Surrogate-model predictions

We ran estimated r2SCAN+rVV10 on Pbcn CaNb2O6(100) grown on Fm-3m Rb2Te(111) and found that its ideal work of separation is 1.02 J m⁻².
We ran estimated r2SCAN+rVV10 on Pm-3m NdCd(110) grown on R-3c LaAlO3(10-14) (remark: this method failed a lab check: work of separation) and found that its ideal work of separation is 1.78 J m⁻².
When Fm-3m Rh2P(110) grown on P63/mmc MoS2(0001) is calculated with estimated r2SCAN+rVV10 (remark: this method failed a lab check: work of separation), the ideal work of separation is 1.02 J m⁻².
We ran estimated r2SCAN+rVV10 on Pm-3m PrHg(110) grown on I-4 Zr3Te(100) and found that its ideal work of separation is 2.09 J m⁻².